Crystal & Space group & Theory & Resistivity ρ at 300 K [μΩ-cm] \\
\hline
La$_{2}$Au & I4/mmm & ML-DFT-r2SCAN & 53 \\
Mg$_{6}$Sc$_{4}$AgSb$_{2}$ & P$\bar{1}$ & ML-PBEsol+SOC & 56 \\